Machine-learning estimates for known or invented materials (not first-principles results).

With ML-r2SCAN+U and HSE06, we obtain for BaBe₃Mn₄O₁₂ (P6̄m2) a high-frequency dielectric constant ε∞ of 5.47.

Calculations on In₄Nd₂O₈Te (P4/mmm) with ML-r2SCAN+rVV10 yield a modulus of rigidity of 43.9 GPa.

Calculations on Ir₂YZn₅ (P4/mmm) with ML-r2SCAN yield a modulus of rigidity of 40.6 GPa.

With ML-r2SCAN+rVV10 with HSE06 band edges, we obtain for a film of Pb(111) on LaInO₃(001) a Schottky barrier Φn of 1.46 eV.